Estimates from a network trained on simulations for known or invented materials:

With ML-r²SCAN, we obtain for amorphous Hf$_{17.9}$Mg$_{12.9}$B$_{8.2}$O$_{61}$ (remark: a learned potential made the glass) a static dielectric constant of 13.5.
With ML-r²SCAN, we obtain for amorphous Hf$_{22.8}$Sr$_{6.8}$Si$_6$O$_{64.4}$ (remark: a learned potential made the glass) a static dielectric constant of 14.3.
Calculations on amorphous arsenic-selenium-sulfur (22 at.% As, 70 at.% Se and 8 at.% S) with ML-r²SCAN (remark: a learned potential made the glass) yield a static dielectric constant of 9.3.
With ML-r²SCAN, we obtain for amorphous Zn90Sc10 oxynitride with 50% N (remark: a learned potential made the glass) a static dielectric constant of 15.0.